Task: estimate the ML-r²SCAN+rVV10 result for In(101) on Ti-terminated Ti₅Si₃(101̄1) (remark: this method failed a lab check).
Answer: interface separation energy 2.37 J/m^2

Task: estimate the ML-r²SCAN+rVV10 result for Sr(111) on WSi₂(110) (remark: this method failed a lab check).
Answer: interface separation energy 1.91 J/m^2

Q: What does ML-r²SCAN+rVV10 give for Rh(111) on BaWO4(001) (scheelite structure) (remark: this method failed a lab check)?
A: The interface separation energy is 0.82 J/m^2.

Q: What does ML-r²SCAN+rVV10 give for CuPd(110) on ZrSiO4(101) (zircon structure) (remark: this method failed a lab check)?
A: The interface separation energy is 1.29 J/m^2.

Task: estimate the ML-r²SCAN+rVV10 result for Ru(0001) on YAlO3(001) (orthorhombic perovskite structure) (remark: this method failed a lab check).
Answer: interface separation energy 1.72 J/m^2

Q: What does ML-r²SCAN+rVV10 give for Pt(001) on MgB₂(101̄1) (remark: this method failed a lab check)?
A: The interface separation energy is 4.48 J/m^2.

Q: What does ML-r²SCAN+rVV10 give for Al(111) on Sr-terminated SrHfO₃(101) (remark: this method failed a lab check)?
A: The interface separation energy is 1.09 J/m^2.

Q: What does ML-r²SCAN+rVV10 give for Sr(111) on HfSiO4(101) (zircon structure) (remark: this method failed a lab check)?
A: The interface separation energy is 1.46 J/m^2.

Task: estimate the ML-r²SCAN+rVV10 result for Al₃Sc(111) on YF₃(001) (remark: this method failed a lab check).
Answer: interface separation energy 0.71 J/m^2

Q: What does ML-r²SCAN+rVV10 give for Pb(111) on BiOCl(001) (matlockite structure) (remark: this method failed a lab check)?
A: The interface separation energy is 0.28 J/m^2.

Task: estimate the ML-r²SCAN+rVV10 result for CuPd(110) on Co-terminated CoSi(111) (remark: this method failed a lab check).
Answer: interface separation energy 3.48 J/m^2

Task: estimate the ML-r²SCAN+rVV10 result for Ir(111) on TiSi-ended Ti5Si3(0001) (Mn5Si3 structure) (remark: this method failed a lab check).
Answer: interface separation energy 5.00 J/m^2

Task: estimate the ML-r²SCAN+rVV10 result for NiAl(110) on Ta-terminated Ta₂AlC(0001) (remark: this method failed a lab check).
Answer: interface separation energy 4.48 J/m^2

Q: What does ML-r²SCAN+rVV10 give for Hf(0001) on LiNbO₃(112̄0) (remark: this method failed a lab check)?
A: The interface separation energy is 3.04 J/m^2.

Task: estimate the ML-r²SCAN+rVV10 result for Ir(001) on VSi₂(0001) (remark: this method failed a lab check).
Answer: interface separation energy 5.58 J/m^2

Task: estimate the ML-r²SCAN+rVV10 result for Ba(110) on Ta₂C(011̄1) (remark: this method failed a lab check).
Answer: interface separation energy 1.68 J/m^2